Read every value below as a machine-learned estimate of what the stated method would give, not as a calculation or measurement. Some random noise has been added.

Modelling a single Ga atom replacing Ge sitting between the Ga (α-gallium) film and the Ge(001) surface (remark: an idealized interface) with surrogate r2SCAN, one finds that the interface segregation energy (referenced to the dopant inside the semiconductor, negative if the best interface site attracts it) is about 0.0 eV.
The surrogate r2SCAN value of the segregation energy (minimum dopant energy over interface sites minus its energy within the semiconductor) for S occupying one Si site at the plane of contact between PdGa5 (relaxed from COD 1522867) and Si(110) (remark: an idealized interface) is -2.3 eV.
Entry for S on a host lattice site at the boundary between SiGe(110) and a film of HfN (remark: an idealized interface): surrogate r2SCAN best-site segregation energy = -2.8 eV.
According to surrogate HSE06, the binding energy (neutral pair relative to its separate neutral parts, positive if bound) for cubic BN containing the Y-on-B substitution and a single Li interstitial as nearest neighbours equals 0.3 eV.
The surrogate HSE06 functional places the total binding energy (fully separated minus clustered, neutral charge states throughout) for a dopant-vacancy complex of composition In2N2V in Si at 7.54 eV.
For reference, the surrogate HSE06 defect binding energy (pair and separate parts all uncharged, positive means bound) for Ta on the Ge sublattice and F occupying one O site in adjacent positions in the quartz-type GeO2 lattice is 1.04 eV.
Note that the surrogate HSE06 neutral-pair binding energy for the Ag-on-Al substitution directly beside a vacancy left by a missing Al atom in α-Al2O3 is 1.1 eV.
For a system consisting of the C_Mo substitutional defect and Ba occupying one Mo site on neighbouring sites in monolayer MoS2, the surrogate HSE06 pair binding energy (energy of the isolated neutral defects minus that of the neutral pair) is 2.3 eV.
For reference, the surrogate HSE06 pair binding strength (energy by which the neutral pair lies below its separate neutral constituents) for a complex of Co on the Mg sublattice and the Cl-on-O substitution at nearest-neighbour separation in MgO is 1.7 eV.
The entry for the Bi3AsV complex in germanium (remark: all defects neutral) records the surrogate HSE06 total vacancy-dopant binding energy as 6.4 eV.
The neutral-pair binding energy (positive when the pair is more stable than its separate neutral parts) for Li on the Ge sublattice as a nearest neighbour of As substituting for Ge in SiGe, ordered as zinc blende (the real alloy is random), according to surrogate HSE06, is about 1.5 eV.
Checked the surrogate r2SCAN interfacial segregation energy for Si occupying one Ge site where LaSi (FeB type) meets Ge(110) (remark: an idealized interface) and got about 0.4 eV.
Surrogate r2SCAN puts the work of separation after relaxation for BaO-ended BaZrO3(001) (cubic perovskite structure) covered first with Cl impurities at 7.6e14 cm⁻² and then with Ru(0001) (remark: not checked against measurements) at 0.49 J/m².
Based on surrogate r2SCAN+rVV10, the relaxed separation energy per unit area for the Ag(001)/Ta-ended 211 MAX-type Ta2AlC(0001) boundary decorated with a sheet density of 1.0e15 Cl atoms per cm² (remark: this method has passed no lab check, and failed one on pairs that react) is estimated at 0.67 J/m².
We consider substitutional Br on the N site directly beside substitutional vanadium on the Si site in β-Si3N4, for which the surrogate HSE06 pair dissociation energy (energy needed to split the neutral pair into isolated neutral defects) is about 2.2 eV.
For the binding energy of one In atom in place of a host Si atom in the first coordination shell of an interstitial F atom in SiGe, ordered as zinc blende (the real alloy is random) (remark: all defects neutral), surrogate HSE06 yields 0.5 eV.
At the surrogate HSE06 level, the neutral-state binding energy for a defect pair in HfZrO4 (Pc) with the Li-on-Zr substitution next to a single Ba atom replacing Hf is about 0.57 eV.
